Estimates, from a fitted model

Each compound, then its ML-estimated atomic volume [Å³ per atom]
Eu₄As₇Pt₈ | 18.89
Cs₃AlP₂O₈ | 17.48
CdF₆NaY | 12.80
FeH8C12Se2N4Br2 | 14.16
SnH₆Ge₃I₃ClO | 22.9
Eu₃AlTeO₉ | 11.91
P-3c1 Mg3Ag | 20.6
Ce3Co2B2N3 | 13.07
titanium diphosphide (Fddd) | 14.47
P2₁/c RbCoH₂As₂O₈ | 13.24
HfSm₇Ru₆IO₂₄ | 12.97
Cr4As2F3 | 13.83
Cs₃Ta₂Ag₃Se₈ | 32.1
EuAgS3 | 21.4
P2₁/c Cu₇Se₂S₈Cl₆ | 20.4
Na₂AgAl | 24.2